Machine-learning estimates, not calculations

| crystal | functional | remark | W_sep [J m⁻²] |
|---|---|---|---|
| Rh(111)/Zr-ended SrZrO₃(101) | ML-estimated r2SCAN+rVV10 | this method failed a lab check: a work of adhesion's change between two substrates | 1.61 |
| TbTe(100)/SrSn(001) stack | ML-estimated r2SCAN+rVV10 | - | 0.64 |
| VIr₃(100)/LaCuOS(102) stack | ML-estimated r2SCAN+rVV10 | this method failed a lab check: work of separation | 2.69 |
| monoclinic Al₂O₃(100)/Pb₂OClF(010) stack | ML-estimated r2SCAN+rVV10 | - | 0.34 |
| Ca₄As₂O(101)/CaF₂(111) stack | ML-estimated r2SCAN+rVV10 | - | 0.68 |
| CuAu(101)/HfSi(210) | ML-estimated r2SCAN+rVV10 | this method has passed no lab check, and failed one on pairs that react | 2.87 |
| Pm-3m ErMg(111) on P63mc BeO(10-10) | ML-estimated r2SCAN+rVV10 | this method failed a lab check: work of separation | 1.61 |
| Fm-3m PbS(110) on Fm-3m PbSe(110) | ML-estimated r2SCAN+rVV10 | - | 1 |
| Ir(110)/PdSb₂(110) stack | ML-estimated r2SCAN+rVV10 | - | 3.53 |
| Si(111)/Ag₂BaGeS₄(100) stack | ML-estimated r2SCAN+rVV10 | - | 1.52 |
| Ba₃SiO₅(112)/cubic GeTe(110) stack | ML-estimated r2SCAN+rVV10 | - | 0.44 |
| Fe(110)/BaAg₅(112̄1) stack | ML-estimated r2SCAN+rVV10 | - | 2.31 |
| Mg(101̄0)/Ag₂ZnSiS₄(010) stack | ML-estimated r2SCAN+rVV10 | this method failed a lab check: work of separation | 0.85 |
| R-3m KHoS2(10-14) on C2/m BaBiO3(111) | ML-estimated r2SCAN+rVV10 | - | 0.98 |
| Sr(001)/Mo₂C(101) | ML-estimated r2SCAN+rVV10 | this method has passed no lab check, and failed one on pairs that react | 1.92 |
| LaS(100)/YCuO₂(112̄2) stack | ML-estimated r2SCAN+rVV10 | this method failed a lab check: work of separation | 1.29 |
| HoHg(110)/Ca₃SiO(100) stack | ML-estimated r2SCAN+rVV10 | this method failed a lab check: work of separation | 1.48 |
| P63/mmc ZrNi3(0001) on Fm-3m Au(111) | ML-estimated r2SCAN+rVV10 | - | 3.31 |
| AuSn₄(010)/LaZn(111) stack | ML-estimated r2SCAN+rVV10 | - | 2.28 |
| IrO₂(101)/FePt(001) stack | ML-estimated r2SCAN+rVV10 | - | 4.04 |
| Gd₂BiO₂(001)/WS₂(0001) stack | ML-estimated r2SCAN+rVV10 | this method failed a lab check: work of separation | 1.86 |
| Nb₂B₃(010)/PtSn₂(110) stack | ML-estimated r2SCAN+rVV10 | - | 2.78 |
| cubic GeTe(100)/NbRuSb(100) stack | ML-estimated r2SCAN+rVV10 | - | 1.96 |
| Fd-3m ScNi2(100) on Pm-3m YPd3(111) | ML-estimated r2SCAN+rVV10 | - | 3.38 |